Output of a DFT surrogate for real and hypothetical materials

| formula | symmetry | system | functional | lattice thermal conductivity in 100 nm grains [W/(m K)] |
|---|---|---|---|---|
| Al$_2$O$_7$Sr$_2$Zr | P-1, triclinic | temp. 300 K | ML-DFT (r2SCAN) | 2.52 |
| HfMnO$_3$ | C2/c, monoclinic | temp. 300 K | ML-r²SCAN+U | 3.07 |
| MgCo2Se4 | Fd-3m | at 300 K | ML-DFT (r2SCAN) | 6.1 |
| AsRhS$_4$ | C2/m, monoclinic | temp. 300 K | ML-r²SCAN+rVV10 | 11.2 |
| Na$_3$O$_{16}$SbSi$_3$Zr$_3$ | R-3c, rhombohedral | temp. 300 K | ML-DFT (r2SCAN) | 1.60 |
| AsFeMn$_2$O$_6$ | P1, triclinic | temp. 300 K | ML-r²SCAN+U | 4.4 |
| Sr6AlInP6 | R-3 | at 300 K | ML-DFT (r2SCAN) | 1.31 |
| Sr3Sn4AsRhS9 | P-1 | at 300 K | ML-r²SCAN+rVV10 | 0.78 |